Zr30In5Bi18O (P-31m), (10-10) surface | ML-DFT (r2SCAN) | surface energy γ: 1.00 J/m2
Sc6GeO5 (C2/m), (131) surface | ML-DFT (r2SCAN) | surface energy γ: 0.94 J/m2
SeF6 (P-3m1), (10-12) surface | ML-r²SCAN+rVV10 | surface energy γ: 0.09 J/m2
BaCo₂As₂ (barium cobalt arsenide) (I4/mmm, no. 139), (001) slab | ML-DFT (r2SCAN) | surface energy γ: 0.72 J/m2
AlGa3 (P42/mnm), (100) surface | ML-DFT (r2SCAN) | surface energy γ: 0.61 J/m2
CaSeO4 (I41/amd), (100) surface | ML-DFT (r2SCAN) | surface energy γ: 0.39 J/m2
B₄O₃P₂ (010) surface (Fdd2, no. 43) | ML-DFT (r2SCAN) | surface energy γ: 0.66 J/m2
LuAgS₂ (lutetium silver sulfide) (P3m1, no. 156), (11-20) slab | ML-DFT (r2SCAN) | surface energy γ: 0.57 J/m2